Output of a DFT surrogate (not first-principles results)

When CoFe3Sb2(AsO4)6 (space group R3) is calculated with ML-r2SCAN+U shifted to the HSE06 gap, the direct-transition absorption coefficient α(589 nm) is 0.0 per μm. We ran ML-r2SCAN shifted to the HSE06 gap on Na<sub>2</sub>CO<sub>3</sub> (space group P2<sub>1</sub>/c, monoclinic) and found that its direct-transition absorption coefficient α(589 nm) is 0.0 per μm. We ran ML-r2SCAN+rVV10 shifted to the HSE06 gap on Sr<sub>3</sub>InSe<sub>4</sub>F (space group C2/c, monoclinic) and found that its direct-transition absorption coefficient α(589 nm) is 0.0 per μm. When Cs4Mg2Tl3Ga3Br2 (space group P1) is calculated with ML-r2SCAN shifted to the HSE06 gap + SOC, the direct-transition absorption coefficient α(589 nm) is 40.4 per μm. We ran ML-r2SCAN shifted to the HSE06 gap on CaNbF<sub>6</sub> (space group R-3m, rhombohedral) and found that its direct-transition absorption coefficient α(589 nm) is 0.1 per μm. We ran ML-r2SCAN+rVV10 shifted to the HSE06 gap on Ca<sub>6</sub>AsP<sub>2</sub>Br<sub>3</sub> (space group C2/m, monoclinic) and found that its direct-transition absorption coefficient α(589 nm) is 0.0 per μm. We ran ML-r2SCAN+rVV10 shifted to the HSE06 gap on C13H13BrCuPa2F2 (space group P-1) and found that its direct-transition absorption coefficient α(589 nm) is 0.0 per μm. We ran ML-r2SCAN+rVV10 shifted to the HSE06 gap on Ge<sub>35</sub>H<sub>38</sub>O<sub>5</sub> (space group P4/nnc, tetragonal) and found that its direct-transition absorption coefficient α(589 nm) is 0.1 per μm.